These calculated values have been blurred a little, so none is exact

We ran approximate HSE06 on the Si_Hf-Ti_Hf complex in hafnon, HfSiO4 and found that its position of the -2/-3 level above the VBM is 6.36 eV.
When a complex of a single O vacancy and one Mg atom in place of a host Ga atom at nearest-neighbour separation in beta-Ga2O3 (space group C2/m) is calculated with approximate HSE06, the pair binding energy (Mg_Ga(-1) + v_O(+2) → Mg_Ga–v_O(+1)) is 0.41 eV.
When B at a site normally held by Si directly beside the Al-on-Si substitution in 3C-SiC is calculated with approximate HSE06 (remark: Al_Si(0) may not be converged), the binding energy (positive if they attract) (between neutral defects) is 0.18 eV.
When a V_Al vacancy beside Ge substituting for Al in corundum (Al2O3) is calculated with approximate HSE06 (remark: Ge_Al–v_Al can rearrange into a lower defect), the ε(-1/-2) above the valence band maximum is 1.61 eV.